Estimates, from a fitted model

material=Sb2WS6, property=ML-estimated highest phonon frequency, value=412 cm⁻¹
Hi all, just a reminder that the ML-estimated highest phonon frequency ω_max of AlH2SrO2Cl3 is 2223 cm^-1.